Surrogate-model predictions

TaAs(103)/NiGe(101) interface by ML-estimated r2SCAN+rVV10 -> work of interfacial separation 2.43 J m⁻²
TaSe₃(001)/Fe₃Al(111) interface by ML-estimated r2SCAN+rVV10 -> work of interfacial separation 1.99 J m⁻²